| Crystal | Symmetry | Theory | Result |
|---|---|---|---|
| Sr2MgB2Se6 | R-3m | ML-r2SCAN | distance to the next valence band 0.306 eV |
| Ca-Mn-Au compound CaMnAu | Imma | ML-r2SCAN | elastic constant (C13) 54 GPa |